Values estimated by a neural network for possibly hypothetical materials (not calculations)

[ML-r²SCAN] V3Nb on amorphous HfSiO4 (remark: a learned potential made the glass): ideal work of separation with unrelaxed surfaces = 2.35 J m⁻²
[ML-r²SCAN] Pt3Si/amorphous Al2O3 stack (remark: a learned potential made the glass): ideal work of separation with unrelaxed surfaces = 1.22 J m⁻²
[ML-r²SCAN] W3Mn/amorphous HfSiO4 stack, interfacial oxygen 4.5 nm⁻² (remark: a learned potential made the glass): ideal work of separation with unrelaxed surfaces = 1.58 J m⁻²
[ML-r²SCAN] Tc3W on amorphous ZrO2 (remark: a learned potential made the glass): ideal work of separation with unrelaxed surfaces = 2.80 J m⁻²